# Approximate values from a learned model

Formula  Method  Remark  Electron barrier from the first layer into the second [eV]
Ba₀.₅Sr₀.₅TiO₃/KTaO₃ heterojunction, coherently strained to (001)-oriented NdGaO₃  an ML model of a dielectric-dependent hybrid+SOC  this method failed a lab check  0.00
La0.5Y0.5Al0.75Sc0.25O3/YInO3 on LaAl0.25In0.75O3(001)  an ML model of a dielectric-dependent hybrid+SOC  this method failed a lab check  -1.54